Calculated results with some random noise added

formula, space group, case, functional, binding energy of the neutral pair [eV]
3C-SiC, F-43m, B on Si's site next to O on C's site, approximate HSE06, 3.85